Surrogate-model predictions for possibly hypothetical materials (not simulated directly)

Task: estimate the ML-r2SCAN+rVV10 result for Bi₂Ca₄Te [I4̄2d, no. 122].
Answer: compression modulus 37.8 GPa

Q: What does ML-r2SCAN+rVV10 with HSE06 band edges give for SiO₂(100) [P4₁2₁2]/Ge₂Sb₂Te₅(0001) [P3̄m1]?
A: The valence-band offset (SiO₂ minus Ge₂Sb₂Te₅) is -3.75 eV.

Task: estimate the ML-DFT-r2SCAN result for Ag₅F₈In [I4̄, no. 82].
Answer: hole eff. mass 9.0 m₀

Q: What does ML-DFT-r2SCAN give for AgAl₂O₁₄Ta₄ [Cmc2₁, no. 36]?
A: The compression modulus is 200 GPa.

Task: estimate the ML-r2SCAN+rVV10 with HSE06 band edges result for ML PtTe₂ on a Hf(101̄0) electrode (remark: this method failed a lab check).
Answer: n-type barrier height 1.27 eV

Q: What does ML-DFT-r2SCAN give for a dilute Ti solute in Ta [Im-3m]?
A: The heat of solution with respect to the pure elemental solute is 0.30 eV.

Q: What does ML-r2SCAN+rVV10 with HSE06 band edges give for KBr(100) [Fm3̄m]/PbS(110) [Fm3̄m]?
A: The valence-band offset (KBr minus PbS) is -2.52 eV.

Task: estimate the ML-DFT-HSE06 result for H₆N₃NaSn [P2₁/c, no. 14].
Answer: high-frequency dielectric constant ε∞ 3.04

Q: What does ML-DFT-r2SCAN give for Cu₆NiPd₂ [C2/m, no. 12]?
A: The formation enthalpy is -0.03 eV/atom.

Q: What does ML-r2SCAN+rVV10 give for Pm-3m CsPbF3(110) on Pm-3m SrTiO3(100), fit 4 (remark: this method failed a lab check)?
A: The work of separation is 0.97 J m-2.

Task: estimate the ML-r2SCAN+U result for Ac₂O₁₉P₂Pr₂V₄ [Pbam, no. 55] (at 300 K).
Answer: isotope-pure lattice thermal conductivity (LTC) 2.28 W m-1 K-1

Task: estimate the ML-DFT-HSE06 result for a Zn-on-O antisite defect in Be₂O₃Zn [Cc, no. 9] (remark: further charges may be stable).
Answer: (-1/0) thermodynamic transition level above the valence band edge 4.70 eV

Q: What does ML-r2SCAN+rVV10 give for amorphous S76Zr24 oxide (remark: a learned potential made the glass)?
A: The gravimetric density is 3.35 g/cm^3.

Task: estimate the ML-DFT-r2SCAN result for the TaGe₂/6H-SiC(0001) interface.
Answer: specific interfacial energy 2.26 J m-2

Task: estimate the ML-DFT-r2SCAN result for Hf4Fe3Zn [P4/mmm].
Answer: predicted energy gap 0.00 eV

Task: estimate the ML-GW (G₀W₀@r2SCAN) result for Cr₅S₈Tl [C2/m, no. 12].
Answer: predicted energy gap 1.60 eV